Estimated by a model fitted to DFT

HfZrO4 (space group Pc), Sr on Zr's site next to interstitial H, an ordered alloy by ML-estimated HSE06 -> complex binding energy for total charge -3 0.36 eV
baddeleyite-type HfO2, Br on the O site paired with an extra, interstitial Cu atom by ML-HSE06 -> binding energy (positive if they attract) (Fermi level at mid-gap) 0.18 eV
theta-Al2O3, Zn substituting for Al in the first coordination shell of Ti substituting for Al by ML-predicted HSE06 -> defect-pair binding energy for Ti_Al(+1) + Zn_Al(0) → Ti_Al–Zn_Al(+1) 0.16 eV
α-quartz SiO2 (space group P3221), Si vacancy beside Te substituting for O by ML-HSE06 -> pair binding energy (Te_O(+1) + v_Si(0) → Te_O–v_Si(+1)) 8.97 eV
wurtzite GaN (space group P63mc), P-on-N substitution immediately neighbouring Hf occupying one Ga site by estimated HSE06 -> binding energy (positive if they attract) (Hf_Ga(+1) + P_N(0) → Hf_Ga–P_N(+1)) -0.22 eV
quartz-type GeO2, As substituting for O adjacent to Ca substituting for Ge by ML-estimated HSE06 -> E_B (neutral) 3.84 eV
ZB GaAs, Ti_Ga-Be_i complex by estimated HSE06 -> E_B (neutral) 0.43 eV
β-Ga2O3, Ca_Ga substitutional defect paired with the Si-on-Ga substitution at nearest-neighbour distance by ML-HSE06 -> pair binding energy (Ca_Ga(-1) + Si_Ga(+1) → Ca_Ga–Si_Ga(0)) 0.56 eV
α-SnO (space group P4/nmm), complex of carbon at an oxygen site and a hydrogen interstitial by estimated HSE06 -> association energy for C_O(0) + H_i(+1) → C_O–H_i(+1) 0.61 eV
B4 ZnO, Ag replacing a Zn atom next to interstitial Cu by estimated HSE06 -> binding energy with the Fermi level at mid-gap 1.09 eV
hexagonal La2O3 (space group P-3m1), Hf-on-La substitution in the first coordination shell of In at a site normally held by La by estimated HSE06 -> binding energy of the -2 complex 0.4 eV
silicon, Cu_i-Mn_i complex by estimated HSE06 -> binding energy for all-neutral constituents 0.87 eV
diamond, one F atom in place of a host C atom immediately neighbouring one N atom in place of a host C atom by ML-predicted HSE06 -> binding energy of the complex formed via F_C(0) + N_C(+1) → F_C–N_C(+1) 3.16 eV
4H-SiC, Al occupying one C site immediately neighbouring one Mg atom in place of a host Si atom by estimated HSE06 -> association energy for Al_C(+1) + Mg_Si(-1) → Al_C–Mg_Si(0) 2.21 eV
InGaZnO4 (space group P2/m), K_Ga substitution next to a rhenium atom occupying an indium site, an ordered alloy by ML-estimated HSE06 -> pair binding energy for a Fermi level at mid-gap 2.06 eV
germanium, Br on Ge's site next to Te on Ge's site by estimated HSE06 -> defect-pair binding energy for Br_Ge(+1) + Te_Ge(+2) → Br_Ge–Te_Ge(+3) 0.65 eV
m-ZrO2, Sr on Zr's site next to a vacancy of Zr by estimated HSE06 -> binding energy (positive if they attract) (between neutral defects) 1.67 eV
fluorite CaF2, Sr replacing a Ca atom beside a Sc_Ca substitution by ML-estimated HSE06 -> binding energy, neutral complex from neutral partners 0.16 eV
wurtzite AlN (space group P63mc), Ge occupying one Al site with Cr at an interstitial site as its nearest neighbour by ML-HSE06 -> stabilization energy of the pair in Ge_Al(+1) + Cr_i(+1) → Ge_Al–Cr_i(+2) -0.51 eV
tetragonal rutile SnO2, Se_O-O_i pair by ML-HSE06 -> binding energy (Fermi level at mid-gap) 0.8 eV
2H-MoS2 (space group P63/mmc), nearest-neighbor pair of a potassium atom at an interstitial site and substitutional tellurium on the sulfur sublattice by ML-estimated HSE06 -> neutral-state association energy 0.01 eV
β-Si3N4, Ta replacing a Si atom beside Si at a N site by ML-predicted HSE06 -> binding energy (positive if they attract) (Si_N(+2) + Ta_Si(+1) → Si_N–Ta_Si(+3)) 0.29 eV
orthorhombic Si2N2O, nearest-neighbour pair of a single As atom replacing Si and a vacancy on the N sublattice by ML-HSE06 -> charge-conserving binding energy for As_Si(-1) + v_N(-1) → As_Si–v_N(-2) 1.33 eV
BN (space group F-43m), substitutional Hf on the B site adjacent to C occupying one N site by estimated HSE06 -> reaction energy gain for C_N(0) + Hf_B(+1) → C_N–Hf_B(+1) 0.3 eV